{"compound": "Ta3Ru8Sn5", "space_group": "R-3m", "method": "ML-r2SCAN", "plasma frequency [eV]": 2.44}
{"compound": "Ce2Mn2Ir2AlSi", "space_group": "P-4m2", "method": "ML-r2SCAN", "plasma frequency [eV]": 1.70}
{"compound": "Nb5Al2Mo", "space_group": "C2", "method": "ML-r2SCAN", "plasma frequency [eV]": 3.31}
{"compound": "ZnPd4Fe", "space_group": "No. 123", "method": "ML-r2SCAN", "plasma frequency [eV]": 5.74}
{"compound": "Pd3Ir6Ni15Sc9Hf10", "space_group": "No. 189", "method": "ML-r2SCAN", "plasma frequency [eV]": 2.48}
{"compound": "Ir26Ga11TaSr21", "space_group": "No. 35", "method": "ML-r2SCAN", "plasma frequency [eV]": 1.90}
{"compound": "Ni3As2S2", "space_group": "No. 12", "method": "ML-r2SCAN", "plasma frequency [eV]": 3.59}
{"compound": "Cu2BiS3", "space_group": "No. 9", "method": "ML-r2SCAN+rVV10", "plasma frequency [eV]": 1.99}
{"compound": "Rh7Sc4Ge6", "space_group": "No. 229", "method": "ML-r2SCAN", "plasma frequency [eV]": 2.68}
{"compound": "FeNi4Rh4", "space_group": "I4/mmm", "method": "ML-r2SCAN", "plasma frequency [eV]": 4.97}
{"compound": "Rh7Y4Si6", "space_group": "No. 174", "method": "ML-r2SCAN", "plasma frequency [eV]": 2.35}
{"compound": "Nd16TeAu3C8S4", "space_group": "No. 12", "method": "ML-r2SCAN", "plasma frequency [eV]": 1.70}
{"compound": "SnTe2", "space_group": "No. 164", "method": "ML-r2SCAN+D4, from the Fermi surface", "mean free-carrier plasma frequency ωpl [eV]": 3.14}
{"compound": "PaSc28ZrHf2", "space_group": "No. 4", "method": "ML-r2SCAN", "plasma frequency [eV]": 1.41}
{"compound": "Zr2Sc4TlC2Se", "space_group": "Pm", "method": "ML-r2SCAN", "plasma frequency [eV]": 2.43}
{"compound": "Hf2V6Sn4C3S12", "space_group": "C2/c", "method": "ML-r2SCAN", "plasma frequency [eV]": 1.36}
{"compound": "RhRuZrLaSr", "space_group": "No. 187", "method": "ML-r2SCAN", "plasma frequency [eV]": 2.98}
{"compound": "Y2TeSe", "space_group": "No. 166", "method": "ML-r2SCAN+rVV10", "plasma frequency [eV]": 3.19}
{"compound": "Ca5Sr4", "space_group": "No. 139", "method": "ML-r2SCAN", "plasma frequency [eV]": 2.89}
{"compound": "CaLaIn4Cu3Ag", "space_group": "P-4m2", "method": "ML-r2SCAN", "plasma frequency [eV]": 4.74}
{"compound": "InAuGa2", "space_group": "P4/mmm", "method": "ML-r2SCAN", "plasma frequency [eV]": 9.13}
{"compound": "Ir2Cr2C", "space_group": "No. 166", "method": "ML-r2SCAN", "plasma frequency [eV]": 4.89}
{"compound": "GaNi9Ge2", "space_group": "No. 123", "method": "ML-r2SCAN", "plasma frequency [eV]": 2.07}
{"compound": "Ga6Fe6Mn", "space_group": "No. 58", "method": "ML-r2SCAN", "plasma frequency [eV]": 3.45}